Q: What does ML-r²SCAN+rVV10 give for monolayer PtTe2 on NbN(100)?
A: The ideal work of separation (unrelaxed) is 1.33 J m⁻².

Q: What does ML-r²SCAN+rVV10 give for monolayer α-In2Se3 (tetrahedral In down) on Pb(100)?
A: The ideal work of separation (unrelaxed) is 0.28 J m⁻².

Task: estimate the ML-r²SCAN+rVV10 result for monolayer GeS on Sn(101).
Answer: ideal work of separation (unrelaxed) 0.46 J m⁻²

Task: estimate the ML-r²SCAN+rVV10 result for a MoSi2 (110) contact to single-layer MoSi2N4.
Answer: ideal work of separation (unrelaxed) 0.38 J m⁻²